Estimates, from a fitted model

# ML-estimated Debye temperature Θ_D [K]
BeNi3: 501
LiNiTaO4 (Pnma): 472
P0.96Ni0.04: 402
Gd2Ni2Al: 256
CeYIr (P213): 165
TiNi0.92Pt0.08Sb: 343
Ba0.4Sr0.6Pt2Se4: 181
Sr2CuTe0.8Mo0.2O6: 402
Ca2Dy2Fe4O11: 491
AlCa2Li5Si2Ge: 453
V3Cs5H6I2O20: 208
ReLa3O7: 376
Sn2Lu: 231
Si2Bi11Cl3O19: 231
SrP4Cu8: 308
Cu3Mn4NdO12: 556
GaFe3Sr3F18: 353
MgSr: 230
ScSiCu4: 406
AlMg3As3: 320
PtGdSi: 256
Nd0.94Pr0.06Ni0.72Bi2.14: 186
Si0.84Ge0.16C: 1016
ZrAgRbS3: 220
ZrBr4: 127
Co0.108GeRh0.972: 342
Y3Al7Ni2: 437
FeIn2 (Pmmn): 259
AlSiMo: 591
Ta0.54Hf0.46: 163
SrCu2As1.77Sb0.23: 235
NiSmSb: 301